Estimated by a model fitted to DFT

crystal & symmetry & system & method & remark & result \\
\hline
4H-silicon carbide & - & complex formed by a tellurium substitutional on carbon and a cobalt substitutional on silicon & ML-estimated HSE06 & - & complex binding energy ((Co_Si–Te_C) (q = +1) formed from Co_Si (q = -1) + Te_C (q = +2), energy released on pairing) 1.95 eV \\
HfZrO4 & Pc & In on Hf's site next to a vacancy of Hf, an ordered alloy & ML-predicted HSE06 & - & complex binding energy (neutral pair from neutral constituents, energy released on pairing) 0.82 eV \\
HfSiO4 & I41/amd & Br on O's site next to C on O's site & ML-predicted HSE06 & shallow levels aren't counted & (0/-) thermodynamic transition level above the valence band edge 3.51 eV \\
c-silicon & - & complex formed by a lattice vacancy and substitutional germanium & ML-HSE06 & shallow levels aren't counted & (0/-) thermodynamic transition level above the valence band edge 0.71 eV \\
alumina & R-3c, No. 167 & diffusion of interstitial arsenic, corundum, q=+1 & ML-predicted r2SCAN & - & migration barrier 2.02 eV \\
MgO & Fm-3m & S on O's site next to Te on O's site & ML-estimated HSE06 & - & complex binding energy (Fermi energy at the valence band edge, energy released on pairing) 0 eV \\
lanthanum aluminate & R-3c, No. 167 & diffusion of interstitial beryllium, rhombohedral, q=+2 & ML-r2SCAN & - & migration barrier 1.26 eV \\
hexagonal boron nitride & - & complex formed by a tungsten substitutional on boron and a carbon substitutional on boron & estimated HSE06 & shallow levels aren't counted & (3+/2+) thermodynamic transition level above the valence band edge 0.63 eV \\
sinoite (disilicon dinitride oxide) & - & complex formed by a sulfur substitutional on nitrogen and a carbon substitutional on silicon & surrogate HSE06 & shallow levels aren't counted & (-/3-) thermodynamic transition level below the conduction band edge 0.26 eV \\
wurtzite gallium nitride & - & complex formed by a tellurium substitutional on nitrogen and a germanium substitutional on gallium & ML-HSE06 & - & complex binding energy (Fermi energy at the valence band edge, energy released on pairing) -0.75 eV \\
cubic Sc2O3 & Ia-3 & Cu on Sc's site next to a vacancy of Sc & ML-estimated HSE06 & shallow levels aren't counted & (+/0) thermodynamic transition level above the valence band edge 0.94 eV \\
bixbyite In2O3 & Ia-3 & Ca on In's site next to K on In's site & ML-HSE06 & shallow levels aren't counted & (-/2-) thermodynamic transition level above the valence band edge 1.64 eV \\
zinc oxide & P63mc, No. 186 & diffusion of interstitial nitrogen, wurtzite, q=-1 & ML-estimated r2SCAN & - & migration barrier 1.57 eV \\
WSe2 & P63/mmc & Hf migration by the interstitial mechanism, bulk 2H, charge +2 & surrogate r2SCAN & - & migration barrier 1.88 eV \\
cubic diamond (carbon) & - & complex formed by chlorine in an interstitial position and substitutional magnesium & estimated HSE06 & - & complex binding energy (neutral pair from neutral constituents, energy released on pairing) 4.92 eV \\
cubic gallium arsenide & - & complex formed by copper in an interstitial position and a sodium substitutional on gallium & ML-predicted HSE06 & - & complex binding energy ((Na_Ga–Cu_i) (q = -1) formed from Na_Ga (q = -2) + Cu_i (q = +1), energy released on pairing) 0.94 eV \\
monoclinic zirconia & P21/c, No. 14 & complex formed by manganese in an interstitial position and a hafnium substitutional on zirconium & surrogate HSE06 & - & complex binding energy (neutral pair from neutral constituents, energy released on pairing) 0.04 eV \\
monoclinic hafnium oxide & P21/c, No. 14 & complex formed by nickel in an interstitial position and a lanthanum substitutional on hafnium & estimated HSE06 & - & complex binding energy ((La_Hf–Ni_i) (q = +1) formed from La_Hf (q = -1) + Ni_i (q = +2), energy released on pairing) 0.77 eV \\
cubic Y2O3 & Ia-3 & Te on O's site next to a vacancy of Y & ML-predicted HSE06 & - & complex binding energy (neutral pair from neutral constituents, energy released on pairing) 5.13 eV \\
α-quartz silica & P3221, No. 154 & complex formed by a sulfur substitutional on oxygen and a beryllium substitutional on silicon & ML-HSE06 & - & complex binding energy (Fermi energy at the valence band edge, energy released on pairing) 6.73 eV \\
CdTe & F-43m & Pd migration by the interstitial mechanism, zinc-blende, charge 0 & surrogate r2SCAN & - & migration barrier 0.47 eV \\
Ge & Fd-3m & Se migration by the vacancy mechanism, diamond-cubic, on Ge's site, paired with a vacancy of Ge, charge 0 & estimated r2SCAN & - & migration barrier 1.38 eV \\
titanium dioxide & I41/amd, No. 141 & diffusion of interstitial iron, anatase, q=+2 & ML-estimated r2SCAN & - & migration barrier 0.83 eV \\
wurtzite aluminum nitride & - & complex formed by chromium in an interstitial position and a hafnium substitutional on aluminum & surrogate HSE06 & - & complex binding energy ((Hf_Al–Cr_i) (q = +2) formed from Hf_Al (q = +1) + Cr_i (q = +1), energy released on pairing) -0.22 eV \\